formula & method & remark & unrelaxed W$_{sep}$ [J m-2] \\
\hline
Al3Sn on amorphous SiO2 & ML-r²SCAN & a learned potential made the glass & 0.5 \\
a-HfO$_2$ covered by Co$_3$Os & ML-r²SCAN & a learned potential made the glass & 2.2 \\
crystalline Ta3YC4 on amorphous ZrO2 & ML-r²SCAN & a learned potential made the glass & 2.2 \\
a-HfO$_2$ covered by Hf$_3$Pd & ML-r²SCAN & a learned potential made the glass & 3.7 \\